Estimates, from a fitted model

Columns: ML-estimated volume per atom [Å³/atom]; ML-estimated maximum zone-centre phonon frequency [cm⁻¹]; ML-estimated modulus of elasticity [GPa]; ML-estimated melting point [kelvins]
Y3CoScS7 is 21 380 90 1671
Al0.5Nd2Si2.5N0.4O6.6 is 13.6 1100 160 1903
Cs3Sc0.25Gd0.75S3O12 is 17.8 1200 41 1087
Li2Co2B2S7 is 17.5 800 52 1060
BaCo5Na3O10 is 11.8 680 120 1499
Cd4SSe8Sn3 is 26 280 41 1007
Ba2O8Ti3 is 13.2 790 160 1864
As4Ca3In2 [C2/c, No. 15] is 26 250 72 1466
Sr2Zn5Sn is 23 200 79 1118
MgPdZr is 19.1 280 80 1375
Ag0.86Ca0.14Al1.09Si2.91S8 [P-1, No. 2] is 22 660 39 1057
Fe3Ge2N9NaSr6 is 15.9 810 110 1426
K2GaSi4HO11 is 13.7 1500 74 1232
B5Cs8H15 is 21 2100 15 776
CuPbGe2S6 is 22 430 48 942
Zr6Na7F31 is 13.9 620 53 909
MnSb0.9As0.1Pt is 19.6 210 90 1354
Y3Er3Fe3P2O17 is 12.3 950 150 1844
Er3H7Te is 12.0 1500 120 1476
CaCdV2H2O8 is 12.0 1700 79 1172
CuGa0.86In0.14S2 is 19.1 370 90 1415
Mg4ZnPt2 is 17.6 300 100 1191
H6NaO3PSeSi2 is 14.0 2700 24 562
Cu3O19Pb7Pt3W is 14.3 760 74 1282